In place of calculations or measurements, all entries below give a machine-learned model's estimate of what the named method would yield. Some random noise has been added.

Method: ML-r2SCAN+rVV10; property: interfacial work of separation (both surfaces relaxed, impurity retained by the one that binds it more strongly); structure: a film of TiAl(101) on IrO2(100) (rutile type) with F at a dose of 1.4e14 cm^-2 at the interface (remark: this method has passed no lab check, and failed one on pairs that react); value: 5.2 J/m².
The entry for a monovacancy with three Ga and one Al substituted in its first shell in germanium records the ML-HSE06 total association energy (energy released when the vacancy and all dopants come together, all species neutral) as 2.3 eV.
With exchange and correlation described by ML-r2SCAN+rVV10, the impurity-modified work of separation for the interface between Cr(110) and B-ended ScB2(11-21) (aluminium diboride type) containing Si at a dose of 9.5e14 cm^-2 (remark: this method has passed no lab check, and failed one on pairs that react) is 2.9 J/m².
With exchange and correlation described by ML-r2SCAN, the segregation energy (dopant energy at the best interface site minus that inside the semiconductor) for Al on a host lattice site at the interface between Yb and Si(110) (remark: an idealized interface) is -1.0 eV.
Q: What is the ML-r2SCAN bulk-to-interface transfer energy (dopant energy at the best interface site minus that in the semiconductor) for Bi occupying one Si site at the AuAl2/Si(001) interface (remark: an idealized interface)? A: about -2.0 eV.
